Estimates from a network trained on simulations (not calculations):

Formula  Theory  n-SBH [eV]
film of RuAl (110) on SrO-terminated SrTiO3 (001) (cubic perovskite structure)  ML-r²SCAN+rVV10 with HSE06 band edges  0.7
film of Pb (001) on Y2O3 (110) (bixbyite structure)  ML-r²SCAN+rVV10 with HSE06 band edges  2.4
film of Al (111) on Ti-terminated PbTiO3 (100) (tetragonal perovskite structure)  ML-r²SCAN+rVV10 with HSE06 band edges  0.4
Ag(111) on Ti-ended CaTiO3(010) (orthorhombic perovskite structure)  ML-r²SCAN+rVV10 with HSE06 band edges  0.4
film of CuPd (110) on Li2SiO3 (100) (lithium metasilicate structure)  ML-r²SCAN+rVV10 with HSE06 band edges  3.7
film of Ru (0001) on CaSnO3 (001) (orthorhombic perovskite structure)  ML-r²SCAN+rVV10 with HSE06 band edges  0.7
film of Ir (111) on MgWO4 (−111) (wolframite structure)  ML-r²SCAN+rVV10 with HSE06 band edges  1.3
film of Mo (110) on CaMoO4 (112) (scheelite structure)  ML-r²SCAN+rVV10 with HSE06 band edges  0.6
film of Tl (0001) on Al2SiO5 (101) (andalusite structure)  ML-r²SCAN+rVV10 with HSE06 band edges  2.3
Ag(001) on CeO2(111) (fluorite structure)  ML-r²SCAN+rVV10 with HSE06 band edges  0.8
CuAu(101) on Ca-ended CaZrO3(010) (orthorhombic perovskite structure)  ML-r²SCAN+rVV10 with HSE06 band edges  2.5
film of Ni (111) on LaOBr (001) (matlockite structure)  ML-r²SCAN+rVV10 with HSE06 band edges  1.4
Ir(111) on Li2O(111) (antifluorite structure)  ML-r²SCAN+rVV10 with HSE06 band edges  5.5
film of Fe (110) on LiGaO2 (100) (β-NaFeO2 structure)  ML-r²SCAN+rVV10 with HSE06 band edges  1.4
film of Pd (001) on KTaO3 (110) (cubic perovskite structure)  ML-r²SCAN+rVV10 with HSE06 band edges  0.2
Pd(111) on Li3PO4(110) (lithiophosphate structure)  ML-r²SCAN+rVV10 with HSE06 band edges  5.2
Rh(111) on La2SiO5(−101) (X1 oxyorthosilicate structure)  ML-r²SCAN+rVV10 with HSE06 band edges  3.2
film of Pb (111) on PbO (001) (litharge structure)  ML-r²SCAN+rVV10 with HSE06 band edges  0.9
film of Os (0001) on Nb2O5 (100) (B-type pentoxide structure)  ML-r²SCAN+rVV10 with HSE06 band edges  0.9
film of Mo (110) on MgTiO3 (0001) (ilmenite structure)  ML-r²SCAN+rVV10 with HSE06 band edges  0.6
Rh(001) on ZrO2(101) (tetragonal zirconia structure)  ML-r²SCAN+rVV10 with HSE06 band edges  2.3
film of TiN (001) on BaO (110) (rock salt structure)  ML-r²SCAN+rVV10 with HSE06 band edges  -0.1
film of Ni (001) on LiCl (001) (rock salt structure)  ML-r²SCAN+rVV10 with HSE06 band edges  3.6
Au(111) on AlPO4(10−12) (berlinite structure)  ML-r²SCAN+rVV10 with HSE06 band edges  3.4
Ti(0001) on ZrSiO4(101) (zircon structure)  ML-r²SCAN+rVV10 with HSE06 band edges  1.8
film of CuPd (110) on Ta3N5 (110) (pseudobrookite structure)  ML-r²SCAN+rVV10 with HSE06 band edges  0.6
film of CuAu (101) on Sr-terminated SrHfO3 (010) (orthorhombic perovskite structure)  ML-r²SCAN+rVV10 with HSE06 band edges  3.0
film of V (110) on LaAlO3 (10−10) (rhombohedral perovskite structure)  ML-r²SCAN+rVV10 with HSE06 band edges  1.4
film of Al3Sc (111) on LiTaO3 (10−10) (lithium niobate structure)  ML-r²SCAN+rVV10 with HSE06 band edges  0.8
film of Fe (110) on SrHfO3 (001) (orthorhombic perovskite structure)  ML-r²SCAN+rVV10 with HSE06 band edges  1.6
Sb(0001) on BeO(10−10) (wurtzite structure)  ML-r²SCAN+rVV10 with HSE06 band edges  5.5
film of Ag (111) on InTaO4 (−111) (wolframite structure)  ML-r²SCAN+rVV10 with HSE06 band edges  2.2